Calculated results with some random noise added

formula  symmetry  system  theory  remark  complex binding energy (N_O (q = +5) + Si_Hf (q = 0) → (N_O–Si_Hf) (q = +5), energy released on pairing) [eV]
HfO2  Pca21  N on O's site next to Si on Hf's site  approximate hybrid DFT (HSE06)  N_O–Si_Hf(+5) has rearranged away from the named sites; N_O–Si_Hf(+5) may not be converged; the host may rearrange around N_O(+5); N_O(+5) may not be converged  2.9